Surrogate-model predictions

Compound & Method & Work of separation [J/m²] \\
\hline
Hf$_{5}$Ge$_{3}$(10$\bar{1}$1)/NiGe(101) & ML-estimated r2SCAN+rVV10 & 3.34 \\